Estimates, from a fitted model

For each compound: ML-estimated θ_D [K]; ML-estimated Young's modulus [GPa]; ML-estimated formation enthalpy [eV/atom]
Hg1 Zn1 | 141, 43, -0.02
Os1 Pt1 | 358, 430, 0.07
Zn7Cd2SSe8 | 251, 68, -0.84
Cs2SnH12N6 | 270, 30, -0.30
Cs1 Se3 Sn1 | 127, 19, -0.80
Mo₀.₉₉Re₀.₀₁ (Im-3m, #229) | 454, 330, -0.02
Mo4 Nb1 | 423, 290, -0.07
Pd1 Sb1 Sm1 | 255, 110, -1.21